Estimated by a model fitted to DFT

VNi3(112) covered by LaS(100)
functional: ML-estimated r2SCAN+rVV10
work of separation: 2.5 J/m²